an ML model of a dielectric-dependent hybrid + SOC predicts that the NaTa0.75Sb0.25O3/Sr0.5Pb0.5TiO3 heterojunction on KTaO3(001) (remark: this method failed a lab check) has a valence band offset Ev(NaTa0.75Sb0.25O3) − Ev(Sr0.5Pb0.5TiO3) of -1.30 eV.
an ML model of a dielectric-dependent hybrid + SOC predicts that the YAl0.5In0.5O3/Sr0.5Pb0.5Sn0.5Ti0.5O3 heterojunction on K0.5Ag0.5NbO3(001) (remark: this method failed a lab check) has a valence band offset Ev(YAl0.5In0.5O3) − Ev(Sr0.5Pb0.5Sn0.5Ti0.5O3) of -0.90 eV.